The numbers that follow are not calculations or measurements: all are machine-learned estimates of what the specified method would give. Some random noise has been added.

Estimated association energy (neutral defects, positive if bound) for a Fe_Si-Ag_i pair in diamond cubic Si (ML-HSE06): 2.6 eV.
ML-HSE06 E_b (positive = bound) for neutral pair from neutral constituents for a complex of Ge-site N and Ge-site Au in zincblende Si0.5Ge0.5 (F-43m, No. 216, an ordered alloy): about 0.9 eV.
Q: What is the ML-r²SCAN solute segregation energy (energy with the dopant at its preferred interface site less that with it in the semiconductor) for a single tin atom replacing Si at the interface of PtGa2 on SiGe(110) (remark: an idealized interface)? A: -0.4 eV.
Note on the carbon interstitial added to the Ga2V cluster in diamond cubic Si (Fd-3m): incremental binding energy (separate cluster and interstitial minus the combined complex, all neutral) with ML-HSE06 is 5.3 eV.
The ML-r²SCAN+rVV10 functional places the relaxed work of separation for an overlayer of Pd(001) on polar orthorhombic hafnia-structured HfO2(210) with sulfur at an areal density of 13.1 nm^-2 at the buried interface (remark: this method failed a lab check: a work of adhesion's change between two substrates) at 0.7 J/m2.
For the pairing energy for neutral defects (positive means attraction) of Zn_Si-Ba_Ge in zinc-blende SiGe (F-43m, no. 216, an ordered alloy), ML-HSE06 yields 1.48 eV.
The association energy for neutral pair from neutral constituents (energy released on pairing) that ML-HSE06 assigns to the C_i–Sc_i complex in zinc-blende SiGe (chemically ordered alloy) is about 1.9 eV.
With exchange and correlation described by ML-r²SCAN+rVV10, the work of adhesion (energy per area to part the interface into relaxed surfaces, leaving the impurity where the energy is lower) for Au(111) in contact with MgWO4(010) across an interface containing an amount of fluorine equivalent to 2/3 ML (remark: this method failed a lab check: a work of adhesion's change between two substrates) is about 1.1 J/m2.
Note that the ML-r²SCAN+rVV10 relaxed separation work for Pd(001) on RuO2(100) with oxygen at 12.0 atoms per nm² trapped beneath the film (remark: this method has passed no lab check, and failed one on pairs that react) is 1.73 J/m2.
At the ML-HSE06 level, the association energy (neutral pair from neutral constituents, positive if bound) for the zinc interstitial next to substitutional hydrogen on the sulfur site in 2H-WS2 (P6_3/mmc, hexagonal) is 1.54 eV.
